Estimates, from a fitted model

For each compound: ML-estimated enthalpy of formation from the elements [eV/at.]; ML-estimated melting point T_m [K]
AgCeF4 -3.36, 1300
In1 Ni2 Ta1 -0.26, 1700
Be12Sb (I4/mmm) 0.00, 1700
Co4S7 -0.54, 1300
Co1 Ni5 -0.03, 1700
Si1 Tl1 0.19, 660
Ho5Ga3 -0.61, 1500
La2Zn -0.21, 970
Li16.42Si3.6Ge0.4 -0.25, 950
Gd2 O11 Si4 -3.40, 1700
Sr0.82Pb1.265S3 -0.94, 1100
H4 In1 N1 O8 S2 -1.26, 660
K6W5O18 -2.32, 1200
I3 N1 Pr2 -1.75, 1300
Br2 Cd3 Te2 -0.72, 920
Pr3Pt2 -0.95, 1500